Machine-learning estimates for real and hypothetical materials (not simulated directly)

ML-GW (G₀W₀@r²SCAN) run on Mg₈TeSe₂S₅ (Cm) finished: estimated band gap = 4.31 eV